ML-r2SCAN meta-GGA gives Mg<sub>4</sub>O<sub>7</sub>Te in #216 a longitudinal d<sub>max</sub> of 3 pC/N.
ML-r2SCAN+rVV10 and r2SCAN gives Bi<sub>2</sub>OPb<sub>4</sub> in #107 a stiffness coefficient c<sub>12</sub> of 32 GPa.